Please note that all values here are machine-learned estimates of the indicated method's results, not actual calculations or measurements. Some random noise has been added.

The relaxed interfacial work of separation for Ir(111) deposited over Cl at an areal density of 5.1 nm^-2 on RuO₂(101) (remark: not checked against measurements), according to ML-r2SCAN meta-GGA, is 0.2 J/m².
For the work of separation (relaxed, with the impurity staying on whichever surface gives the lower energy) for the Mo(110)/polar orthorhombic hafnia-type ZrO₂(210) boundary decorated with Cl at a coverage of 1/2 ML (remark: not checked against measurements), the ML-r2SCAN meta-GGA value is 0.2 J/m².
For a system consisting of In(101)/VC(001) with N impurities at 4.1e14 cm⁻² between film and substrate (remark: this method has passed no lab check, and failed one on pairs that react), the ML-r²SCAN+rVV10 relaxed separation work (lower of the values for leaving the impurity on the film or on the substrate) is 1.1 J/m².
Turning to an overlayer of Hf(0001) on polar orthorhombic hafnia-type ZrO₂(210) with 1.1e15 Ti atoms per square centimetre at the buried interface (remark: this method failed a lab check: a work of adhesion's change between two substrates), the ML-r²SCAN+rVV10 interfacial work of separation (both surfaces relaxed, impurity retained by the one that binds it more strongly) amounts to 2.7 J/m².
